Surrogate-model predictions for known or invented materials

[ML-HSE06] C10H8Cl2O3 (space group #35): predicted energy band gap = 4.26 eV
[ML-r2SCAN] Li3IO5 (space group I41/amd): electronic contribution to the dielectric constant = 3.10
[ML-r²SCAN with HSE06 band edges] PrBO3 (space group Pnma), Be on B's site (remark: further charges may be stable; 4f levels left out): (0/-) thermodynamic transition level above the valence band edge = 1.23 eV
[ML-r²SCAN+rVV10] cubic YbHg(100)/TaN(10-10) [P-6m2] interface (remark: this method failed a lab check): ideal work of separation (W_sep) = 2.49 J m-2
[ML-r²SCAN+rVV10 with HSE06 band edges] tetragonal Pd4Se(100)/cubic FeS2(100) Schottky contact (remark: this method failed a lab check): n-type SBH = 0.56 eV
[ML-r²SCAN+U] AuCr(SO4)2 (space group #12): electron band mass = 6.3 m_0
[ML-r2SCAN] Co3Fe(211) surface (space group #221): specific surface energy = 2.62 J m-2
[ML-GW (G0W0@r²SCAN)] Sr(OH)Cl·2H2O (space group #129): predicted energy band gap = 8.62 eV
[ML-r2SCAN] Hg in Pd at 850 K: ΔG_seg at grain boundaries = -0.22 eV
[ML-r²SCAN+rVV10 with HSE06 band edges] orthorhombic PtF4(010) deposited on α-Ge3N4(10-10): valence band discontinuity ΔEv (positive if higher in PtF4) = -0.84 eV
[ML-r2SCAN] ScPt3Ga2 (space group #194): modulus of rigidity = 63 GPa
[ML-HSE06] MgAl2SiSb4 (space group I-4), Al on Mg's site (remark: further charges may be stable): (+/0) thermodynamic transition level above the valence band edge = 1.37 eV
[ML-r2SCAN] Cs3K2ReO6 (space group #12): E_form = -1.80 eV per atom
[ML-r2SCAN] Rh (space group Fm-3m), dilute Be solute: solution energy E_sol (elemental solute reference) = -0.94 eV
[ML-r²SCAN+rVV10] NaSmSe2 (space group #166): electron band mass = 0.49 m_0
[ML-r²SCAN+D3] Ge8As58Se34 glass (remark: a learned potential made the glass): form. energy = 0.02 eV per atom
[ML-r²SCAN+rVV10] Sr6NiRh (space group #12): E_form = -0.03 eV per atom
[ML-r2SCAN] Lu2MoC2 (space group P42/mnm): E_form = -0.50 eV per atom
[ML-r²SCANh] Ta3Ni5Sb5 (space group #5) (remark: without LO-TO splitting): top zone-centre optical mode = 270 cm-1
[ML-r²SCAN+rVV10] Mg3ZnTe4 (space group #215), paired Mg-on-Zn and Zn-on-Mg antisites, charge: 0: site-exchange energy for two neighboring atoms = -0.08 eV
[ML-r²SCAN+rVV10] Cd(0001) on LaScO3(001) (remark: this method failed a lab check): separation work = 0.68 J m-2
[ML-HSE06] Mn3I7Br (space group #156): predicted energy band gap = 0.00 eV
[ML-r²SCAN+rVV10] Ag(001) on MoC(10−11) (tungsten carbide structure) (remark: this method failed a lab check): separation work = 2.33 J m-2
[ML-r2SCAN] Pt2InSb(11-20) surface (space group #187): vacuum work function = 4.65 eV